{"compound": "amorphous SiO2/HfO2 with a mixed-oxide dipole layer (75% Sn, 25% Ga)", "method": "ML-r2SCAN", "remark": "a learned potential made the glass; this method failed a lab check; the HfO2 is largely crystalline", "threshold voltage shift ΔVth [V]": 0.019}
{"compound": "amorphous SiO2/HfO2 with a mixed-oxide dipole layer (75% Na, 25% Te)", "method": "ML-r2SCAN", "remark": "a learned potential made the glass; this method failed a lab check; the HfO2 is largely crystalline", "threshold voltage shift ΔVth [V]": -1.372}
{"compound": "amorphous SiO2/HfO2 with a mixed-oxide dipole layer (50% Be, 50% Nd)", "method": "ML-r2SCAN", "remark": "a learned potential made the glass; this method failed a lab check; the HfO2 is largely crystalline", "threshold voltage shift ΔVth [V]": -0.311}
{"compound": "amorphous SiO2/HfO2 with a mixed-oxide dipole layer (75% Ti, 25% Li)", "method": "ML-r2SCAN", "remark": "a learned potential made the glass; this method failed a lab check; the HfO2 is largely crystalline", "threshold voltage shift ΔVth [V]": -0.415}
{"compound": "amorphous SiO2/HfO2 with an oxide layer of Sm", "method": "ML-r2SCAN", "remark": "a learned potential made the glass; this method failed a lab check; the HfO2 is largely crystalline", "threshold voltage shift ΔVth [V]": -0.492}
{"compound": "amorphous SiO2/HfO2 with a mixed-oxide dipole layer (50% V, 50% Y)", "method": "ML-r2SCAN", "remark": "a learned potential made the glass; this method failed a lab check; the HfO2 is largely crystalline", "threshold voltage shift ΔVth [V]": -0.237}
{"compound": "amorphous SiO2/HfO2 with a mixed-oxide dipole layer (75% Ge, 25% C)", "method": "ML-r2SCAN", "remark": "a learned potential made the glass; this method failed a lab check; the HfO2 is largely crystalline", "threshold voltage shift ΔVth [V]": -0.186}
{"compound": "amorphous SiO2/HfO2 with an oxide layer of 75% Pa and 25% Ta", "method": "ML-r2SCAN", "remark": "a learned potential made the glass; this method failed a lab check; the HfO2 is largely crystalline", "threshold voltage shift ΔVth [V]": -0.207}